Machine-learning estimates, not calculations

When rhodium(001)/dimolybdenum carbide (101) is calculated with surrogate r²SCAN+rVV10 (remark: this method has passed no lab check, and failed one on pairs that react), the reversible work per unit area to separate the interface into two free surfaces is 4.82 J m-2.
We ran surrogate r²SCAN+rVV10 on Fm-3m scandium nitride (100) deposited on Fm-3m calcium telluride (100) and found that its work per unit area to separate the interface into two free surfaces is 0.43 J m-2.
We ran surrogate r²SCAN+rVV10 on Fm-3m Pt(111) on P-3m1 NiTe2(0001) and found that its work per unit area to separate the interface into two free surfaces is 2.19 J m-2.
We ran surrogate r²SCAN+rVV10 on P6_3/mmc Ru2B3(10-12) deposited on P6_3/mmc niobium diselenide (0001) and found that its work per unit area to separate the interface into two free surfaces is 1.52 J m-2.
We ran surrogate r²SCAN+rVV10 on Im-3m potassium(100) deposited on P2_1/m Ir4Si5(001) and found that its work per unit area to separate the interface into two free surfaces is 1.29 J m-2.
We ran surrogate r²SCAN+rVV10 on P6/mmm yttrium disilicide (10-11) deposited on Cmcm zirconium pentatelluride (021) and found that its work per unit area to separate the interface into two free surfaces is 0.69 J m-2.
When P-3m1 Ho2O2Se(01-11) deposited on F-43m gallium phosphide (110) is calculated with surrogate r²SCAN+rVV10, the work per unit area to separate the interface into two free surfaces is 0.7 J m-2.
We ran surrogate r²SCAN+rVV10 on R-3m Ba3Nb2O8(01-12) deposited on P2_1/c Ba2Bi2O5(100) and found that its work per unit area to separate the interface into two free surfaces is 0.92 J m-2.
We ran surrogate r²SCAN+rVV10 on Fm-3m silver(111) deposited on Pnma strontium zirconate (010) (remark: this method failed a lab check: work of separation) and found that its work per unit area to separate the interface into two free surfaces is 0.89 J m-2.
When Pnma dinickel silicide (101) deposited on Imma nickel ferrite (100) [spinel (110)] is calculated with surrogate r²SCAN+rVV10 (remark: this method failed a lab check: work of separation), the work per unit area to separate the interface into two free surfaces is 2.2 J m-2.
When P-3m1 lanthanum oxysulfide (0001) deposited on Fm-3m potassium hexachloropalladate(IV) (111) is calculated with surrogate r²SCAN+rVV10, the work per unit area to separate the interface into two free surfaces is 0.67 J m-2.
When R32 trinickel diselenide (11-20) deposited on Pm-3m TmMg(110) is calculated with surrogate r²SCAN+rVV10, the work per unit area to separate the interface into two free surfaces is 3.34 J m-2.
We ran surrogate r²SCAN+rVV10 on R-3m antimony(01-15) deposited on R-3m Bi2Te2Se(0001) (remark: this method failed a lab check: work of separation) and found that its work per unit area to separate the interface into two free surfaces is 0.24 J m-2.
We ran surrogate r²SCAN+rVV10 on aluminum(001)/molybdenum monocarbide (10−10) (remark: this method has passed no lab check, and failed one on pairs that react) and found that its reversible work per unit area to separate the interface into two free surfaces is 3.63 J m-2.
When nickel monoaluminide (110)/rutile-structured germanium dioxide (100) is calculated with surrogate r²SCAN+rVV10 (remark: this method failed a lab check: a work of adhesion's change between two substrates), the reversible work per unit area to separate the interface into two free surfaces is 1.02 J m-2.
We ran surrogate r²SCAN+rVV10 on Fm-3m NiSi2(111) on P-3m1 CaI2(0001) (remark: this method failed a lab check: work of separation) and found that its work per unit area to separate the interface into two free surfaces is 0.27 J m-2.
We ran surrogate r²SCAN+rVV10 on P4_2/mnm tantalum dioxide (110) deposited on R-3m NaTmS2(0001) (remark: this method failed a lab check: work of separation) and found that its work per unit area to separate the interface into two free surfaces is 0.5 J m-2.
We ran surrogate r²SCAN+rVV10 on Cmcm silver copper sulfide (110) deposited on I4/mmm strontium orthotitanate (001) and found that its work per unit area to separate the interface into two free surfaces is 0.89 J m-2.
We ran surrogate r²SCAN+rVV10 on I4/mmm bismuth oxyselenide (103) deposited on I-42m Cu2CdSnTe4(101) and found that its work per unit area to separate the interface into two free surfaces is 0.6 J m-2.
When I4/mmm indium(001) deposited on P3_121 beryllium fluoride (10-11) is calculated with surrogate r²SCAN+rVV10 (remark: this method failed a lab check: work of separation), the work per unit area to separate the interface into two free surfaces is 0.43 J m-2.
We ran surrogate r²SCAN+rVV10 on I4_1/amd yttrium orthovanadate (100) deposited on P3_221 CaIr2P2(10-10) and found that its work per unit area to separate the interface into two free surfaces is 1.25 J m-2.
We ran surrogate r²SCAN+rVV10 on P6/mmm NbAu2(10-10) deposited on P-4m2 AlInAs2(100) [zincblende (110)] (remark: this method failed a lab check: work of separation) and found that its work per unit area to separate the interface into two free surfaces is 2.26 J m-2.
We ran surrogate r²SCAN+rVV10 on Pm-3n trimolybdenum silicide (111) deposited on Im-3m niobium(110) and found that its work per unit area to separate the interface into two free surfaces is 4.58 J m-2.
We ran surrogate r²SCAN+rVV10 on Fm-3m aluminum(110) deposited on P2_1/m Ir4Si5(001) and found that its work per unit area to separate the interface into two free surfaces is 2.89 J m-2.